A fitted model's guesses for real and hypothetical materials (not calculations).

single-layer phosphorene contacted by AuIn2(111)
functional: ML-r2SCAN+rVV10 with HSE06 band edges
remark: this method failed a lab check
electron barrier: 0.37 eV